# A fitted model's guesses for known or invented materials (not calculations)

Crystal & Space group & Method & Estimated band gap [eV] \\
\hline
As$_2$Be$_2$Ge$_3$Te & R$\bar{3}$c, rhombohedral & ML-r2SCAN+rVV10 & 0.33 \\